Compound	Symmetry	Theory	Interband ε2 averaged over 800–2500 nm
Co21Pd11Pt5Zr28	P-1	ML-r2SCAN	41.3
Co4ErPt2Sb2	P2/m	ML-r2SCAN	35.3
GaN2Sc4Sn	P-6m2	ML-r2SCAN	26.6
AgHfNi4	F-43m	ML-r2SCAN	57.4